Estimated by a model fitted to DFT

At the ML-predicted DFT-HSE06 level, V_Si-mediated Co_Si diffusion in 4H-SiC (2+ charge state) shows a migration barrier of 5.13 eV.

According to estimated DFT-r2SCAN, migration of the fluorine interstitial in ordered zinc-blende In0.5Ga0.5As (1+ charge state) has a migration barrier of 0.94 eV.

According to estimated DFT-r2SCAN, migration of the phosphorus interstitial in wurtzite BeO (3+ charge state) has a migration barrier of 2.3 eV.

According to surrogate DFT-r2SCAN, N migration by the interstitial mechanism in Al2O3 in R-3c (corundum, charge +1) has a migration barrier of 2.57 eV.

At the ML-predicted DFT-r2SCAN level, migration of the beryllium interstitial in bulk 2H-WSe2 (2+ charge state) shows a migration barrier of 0.84 eV.

According to estimated DFT-r2SCAN, Fe migration by the vacancy mechanism in MgO in Fm-3m (rock-salt, on Mg's site, paired with a vacancy of Mg, charge -1) has a migration barrier of 2.25 eV.

At the estimated DFT-r2SCAN level, migration of the gold interstitial in zinc-blende ZnTe (1+ charge state) shows a migration barrier of 0.38 eV.

At the ML-predicted DFT-r2SCAN level, migration of the arsenic interstitial in wurtzite ZnO (1+ charge state) shows a migration barrier of 0.86 eV.

At the estimated DFT-r2SCAN level, Ta migration by the interstitial mechanism in SiGe in F-43m (ordered zinc-blende, charge -1) shows a migration barrier of 2.04 eV.

According to surrogate DFT-r2SCAN, Ag migration by the vacancy mechanism in La2O3 in P-3m1 (hexagonal, on La's site, paired with a vacancy of La, charge -5) has a migration barrier of 1.45 eV.

According to ML-predicted DFT-r2SCAN, migration of the indium interstitial in rhombohedral LaAlO3 (3+ charge state) has a migration barrier of 1.25 eV.

According to ML-DFT-HSE06, Ca migration by the vacancy mechanism in TiO2 in P42/mnm (rutile, on Ti's site, paired with a vacancy of Ti, charge -6) has a migration barrier of 1.83 eV.